Estimates from a network trained on simulations for real and hypothetical materials (not first-principles results):

When TlNa$_{4}$Rb$_{3}$Si$_{4}$S$_{12}$ (space group Pnna, No. 52) is calculated with ML-r²SCAN+rVV10, the shear modulus μ is 12 GPa. We ran ML-HSE06 + spin-orbit coupling on the GaAsSb (Sb fraction 0.3125)–aluminum phosphide heterointerface, strained to GaAs$_{0.125}$Sb$_{0.875}$ (001) (remark: this method failed a lab check) and found that its VBO (GaAs$_{0.6875}$Sb$_{0.3125}$ relative to AlP) is 0.9 eV. When the PbW/zirconia interface is calculated with ML-r²SCAN (remark: a learned potential made the glass), the unrelaxed work of separation is 0.3 J/m^2. When the tin arsenide Sn$_{3}$As$_{4}$ (space group R-3m, No. 166) is calculated with ML-GGA-PBEsol, the shear modulus μ is 30 GPa.